Estimates, from a fitted model

# ML-estimated modulus of rigidity [gigapascals]
Tb0.6Nd0.4Al1.13Ge0.88: 46.8
HNNi: 58
Co0.74Fe0.18Mg0.072Ni0.008In2O4: 59
Cu0.0592Zn0.6808Fe0.18Mg0.08Al2O4: 100
AlLu: 38.7
Co3Sc2Si5: 92
orthorhombic selenium hydride (Pbcm, orthorhombic): 4.52
AsMo4Rh3Ta3: 93
Ba3Bi2: 14.7
HS2V: 32.7
Cl13KTi3: 6.2
Zr2.32Ni2Sn0.68: 58
trigonal Mg3K0.1244Te0.01Bi0.3731Sb1.4925 (P-3m1, trigonal): 14.5
K2Cr0.02Sn0.98Se3: 8.0
C3LaTi4: 96
orthorhombic BKS6Si2 (P212121, orthorhombic): 14.0